Estimates from a network trained on simulations for materials that may not exist (not calculations):

[ML-HSE] WMoS4 (space group P-6m2), fluorine substitutional on sulfur (F_S) (remark: further charges may be stable): (+/0) thermodynamic transition level above the valence band edge = 0.5 eV
[ML-r2SCAN+rVV10] film of Au (111) on ZrC (100) (remark: this method failed a lab check): work of separation W_sep = 2.1 J m-2